Surrogate-model predictions

Within ML-r²SCAN+rVV10, CdS(110) [F-43m]/TiPtGe(110) [F-43m] is found to have a work of separation W_sep of 1.98 J m⁻².